Estimated by a model fitted to DFT

The P_Ge–V_Ge complex in the 0 charge state in Ge (diamond-cubic) was studied in ML-predicted HSE06, where its migration barrier equals 1.38 eV.
Within ML-predicted HSE06, interstitial Nb in charge state +2 in LiTaO3 (R3c) (rhombohedral) is found to have a rate-limiting migration barrier of 2.05 eV.
Within ML-estimated HSE06, vacancy-mediated Au_C (V_C partner) in charge state -1 in C (Fd-3m) (diamond-cubic) is found to have a kinetic barrier to long-range diffusion of 9.87 eV.
Substitutional Ta on the Zn sublattice diffusing with a Zn vacancy with charge -2 in ZnS (zinc-blende) was studied in estimated r2SCAN, where its rate-limiting migration barrier equals 1.59 eV.
Sn atom at an interstitial site [+2] in CdTe (F-43m) (zinc-blende) was studied in estimated r2SCAN, where its migration barrier equals 0.89 eV.
Mobile interstitial Lu, q = +3 in HfSiO4 (I41/amd) (zircon-type) was studied in ML-estimated r2SCAN, where its migration enthalpy equals 1.28 eV.
The Sn_Si-V_Si pair in the +4 charge state in SiC (F-43m) (3C) was studied in surrogate r2SCAN, where its diffusion barrier equals 6.2 eV.
Within estimated HSE06, Se on the O site paired with a O vacancy with charge 0 in ZrO2 (P42/nmc) (tetragonal) is found to have a long-range migration barrier of 3.02 eV.
N in interstitial configuration [-3] in bixbyite In2O3 was studied in estimated HSE06, where its rate-limiting migration barrier equals 2.06 eV.
Within ML-r2SCAN, Cr_int in charge state +2 in HfO2 (polar orthorhombic) is found to have a migration energy of 2.86 eV.
Mobile interstitial W in charge state +4 in Sc2O3 (Ia-3) (bixbyite) was studied in ML-predicted r2SCAN, where its migration barrier equals 2.21 eV.
Within surrogate HSE06, Re in interstitial configuration in the +2 charge state in LaAlO3 (R-3c) (rhombohedral) is found to have a hopping barrier for long-range diffusion of 1.97 eV.
Co migration by the interstitial mechanism in Si2N2O (Cmc21) (orthorhombic, charge +2) was studied in ML-predicted r2SCAN, where its activation energy for migration equals 0.44 eV.
Within estimated r2SCAN, migration of interstitial helium in InP (F-43m) (zinc-blende, charge 0) is found to have a diffusion barrier of 0.87 eV.
Interstitial scandium diffusion in SnO (P4/nmm) (tetragonal, charge +3) was studied in ML-predicted HSE06, where its migration barrier equals 0.92 eV.
Within estimated r2SCAN, Sn_Zn bound to a nearest-neighbour Zn vacancy carrying total charge 0 in ZnSe (F-43m) (zinc-blende) is found to have a kinetic barrier to long-range diffusion of 1.66 eV.
Pd(i), q = +1 in BAs (zinc-blende) was studied in ML-predicted r2SCAN, where its long-range migration barrier equals 0.99 eV.
Sb_Si–V_Si pair in the +2 charge state in Si (diamond-cubic) was studied in surrogate HSE06, where its rate-limiting migration barrier equals 1.61 eV.
The -1 state of the P interstitial in Ga2O3 (β-phase) was studied in ML-estimated r2SCAN, where its migration barrier equals 0.89 eV.
Within ML-r2SCAN, Sn migration by the interstitial mechanism in ZnTe (F-43m) (zinc-blende, charge +2) is found to have a diffusion barrier of 1.05 eV.
Within estimated r2SCAN, Pd on interstitial sites in charge state 0 in YOF (rhombohedral) is found to have a migration barrier of 1.37 eV.
Sb in interstitial configuration [+1] in MoS2 (P63/mmc) (bulk 2H) was studied in ML-predicted r2SCAN, where its migration energy equals 1.04 eV.
Ta migration by the interstitial mechanism in WSe2 (P63/mmc) (bulk 2H, charge +1) was studied in ML-r2SCAN, where its energy barrier for diffusion (excluding formation) equals 1.72 eV.
P on interstitial sites [+3] in SrTiO3 (tetragonal) was studied in surrogate r2SCAN, where its kinetic barrier to long-range diffusion equals 1.15 eV.
Within surrogate r2SCAN, Mn on the Ga site paired with a Ga vacancy with charge -1 in zinc-blende GaSb is found to have a kinetic barrier to long-range diffusion of 1.53 eV.
Ta on interstitial sites in charge state 0 in Al2O3 (θ-phase) was studied in ML-HSE06, where its long-range migration barrier equals 0.72 eV.
Within ML-estimated r2SCAN, migration of interstitial platinum in InGaAs2 (P-4m2) (ordered zinc-blende, charge +2) is found to have an energy barrier for diffusion (excluding formation) of 0.78 eV.
Within estimated r2SCAN, Ti-site La with an adjacent Ti vacancy in TiN (rock-salt) is found to have an energy barrier for diffusion (excluding formation) of 4.12 eV.
Within ML-predicted r2SCAN, Mo_Si + V_Si complex in C54 TiSi2 is found to have a migration enthalpy of 1.67 eV.
Migration of interstitial Ge in TiO2 (I41/amd) (anatase, charge 0) was studied in ML-predicted r2SCAN, where its migration barrier equals 1.03 eV.
The -2 state of Sr_Zn–V_Zn pair in wurtzite ZnO was studied in ML-predicted HSE06, where its energy barrier for diffusion (excluding formation) equals 1.46 eV.
Ba migration by the vacancy mechanism in GaN (P63mc) (wurtzite, on Ga's site, paired with a vacancy of Ga, charge -4) was studied in estimated r2SCAN, where its migration barrier equals 2.68 eV.